Estimates, from a fitted model

# ML-estimated bulk modulus [GPa]; ML-estimated α_L [10⁻⁶/K]; ML-estimated volume per atom [Å^3]; ML-estimated shear modulus μ [GPa]
Ti(OsSb3)4 = 120 10 22.4 61
Fe2GeO5 = 160 8 11.14 67
Sb2C = 49 12 20.7 29.9
Rb3Lu2Br9 = 15 31 34.8 7.9
Sr3TiFe0.9Ca0.1O6.76 = 140 11 13.06 73
MnSF = 61 14 15.90 32.7
BaTi(GeO3)3 = 100 3.6 14.12 46.7
Mg0.9Mn0.1O2H2 = 44 16 8.17 35.3
TbFeSi2O7 = 140 6.5 11.57 69
Rh2.956Au0.092Sn0.9044Ge0.0476 = 220 11 15.07 79
Ta3Cr6P3Au4O30 = 90 6.0 13.15 44.7
Ta0.79W0.21 = 220 6.4 17.53 82
Ta0.36W0.64C = 390 5.2 10.65 242
MnS1.94Te0.06 = 60 15 19.40 33.4
Sc2O2(TeO4) = 180 5.4 11.59 88
Ni2SrSi2 = 75 14 16.91 51